Machine-learning estimates, not calculations

| Crystal | Method | Remark | Work of separation W_sep [J/m2] |
|---|---|---|---|
| MgB-terminated aluminium diboride-structured MgB2(10−14)–Ni(111) interface | ML-estimated r²SCAN+rVV10 | this method has passed no lab check, and failed one on pairs that react | 3.34 |
| orthorhombic CuSe2(001) covered by cubic Pd(110) | ML-estimated r²SCAN+rVV10 | - | 2.52 |
| trigonal PtSe2(0001) covered by orthorhombic Pd2B(110) | ML-estimated r²SCAN+rVV10 | - | 1.03 |
| rhombohedral RbNdS2(10-14) covered by cubic BaSnO3(100) | ML-estimated r²SCAN+rVV10 | - | 1.03 |